# Neural-network predictions for materials that may not exist

Pb-ended tetragonal perovskite-structured PbTiO₃ (100)/Os (0001) interface
functional: ML-r²SCAN+rVV10
remark: this method failed a lab check
work of separation: 1.04 J/m²

anti-CdI2-structured Nb₂C (01−11)/Au (111) interface
functional: ML-r²SCAN+rVV10
remark: this method failed a lab check
work of separation: 3.02 J/m²

tugarinovite-structured MoO₂ (100)/Ce (001) interface
functional: ML-r²SCAN+rVV10
remark: this method failed a lab check
work of separation: 2.91 J/m²

TiO2-ended cubic perovskite-structured BaTiO₃ (001)/Ce (001) interface
functional: ML-r²SCAN+rVV10
remark: this method failed a lab check
work of separation: 2.84 J/m²

Zn(0001) on CaF2(111) (fluorite structure)
functional: ML-r²SCAN+rVV10
remark: this method failed a lab check
work of separation: 0.33 J/m²

B-ended aluminium diboride-structured MgB₂ (10−14)/Rh (001) interface
functional: ML-r²SCAN+rVV10
remark: this method failed a lab check
work of separation: 4.01 J/m²

ZrO₂ (210) (polar orthorhombic hafnia type)/CuZn (110) interface
functional: ML-r²SCAN+rVV10
remark: this method failed a lab check
work of separation: 1.03 J/m²

rock salt-structured HfN (001)/Ni (111) interface
functional: ML-r²SCAN+rVV10
remark: this method failed a lab check
work of separation: 3.69 J/m²

Al-ended aluminium diboride-structured AlB₂ (0001)/Pt (111) interface
functional: ML-r²SCAN+rVV10
remark: this method failed a lab check
work of separation: 4.55 J/m²

ThH2-structured Pt₂Si (101)/Cu (001) interface
functional: ML-r²SCAN+rVV10
remark: this method failed a lab check
work of separation: 2.92 J/m²

CuAl2-structured Ta₂B (101)/Pt (111) interface
functional: ML-r²SCAN+rVV10
remark: this method failed a lab check
work of separation: 5.40 J/m²

NiAl(110) on ZnO(10−10) (wurtzite structure)
functional: ML-r²SCAN+rVV10
remark: this method failed a lab check
work of separation: 1.67 J/m²

TiSi₂ (010) (C49 type)/Pd (111) interface
functional: ML-r²SCAN+rVV10
remark: this method failed a lab check
work of separation: 4.34 J/m²

Sn(100) on Ta3N5(011) (pseudobrookite structure)
functional: ML-r²SCAN+rVV10
remark: this method failed a lab check
work of separation: 0.77 J/m²

pseudobrookite-structured Ta₃N₅ (011)/Bi (0001) interface
functional: ML-r²SCAN+rVV10
remark: this method failed a lab check
work of separation: 0.45 J/m²

B-ended aluminium diboride-structured MgB₂ (10−14)/Ga (010) interface
functional: ML-r²SCAN+rVV10
remark: this method failed a lab check
work of separation: 1.84 J/m²

calcite-structured CaCO₃ (10−14)/Mo (110) interface
functional: ML-r²SCAN+rVV10
remark: this method failed a lab check
work of separation: 0.86 J/m²

rhenium trioxide-structured ReO₃ (110)/Hf (0001) interface
functional: ML-r²SCAN+rVV10
remark: this method failed a lab check
work of separation: 5.01 J/m²

HfO₂ (111) (baddeleyite type)/Zn (0001) interface
functional: ML-r²SCAN+rVV10
remark: this method failed a lab check
work of separation: 0.60 J/m²

Os(0001) on MgB2(10−11) (aluminium diboride structure)
functional: ML-r²SCAN+rVV10
remark: this method failed a lab check
work of separation: 3.85 J/m²

rock salt-structured TaC (001)/Ta (110) interface
functional: ML-r²SCAN+rVV10
remark: this method failed a lab check
work of separation: 3.85 J/m²

rock salt-structured SrO (110)/Re (0001) interface
functional: ML-r²SCAN+rVV10
remark: this method failed a lab check
work of separation: 1.50 J/m²

TaN-ended ε-Fe2N-structured Ta₂N (−12−11)/Rh (111) interface
functional: ML-r²SCAN+rVV10
remark: this method failed a lab check
work of separation: 5.09 J/m²

fluorite-structured CaF₂ (111)/Pb (001) interface
functional: ML-r²SCAN+rVV10
remark: this method failed a lab check
work of separation: 0.24 J/m²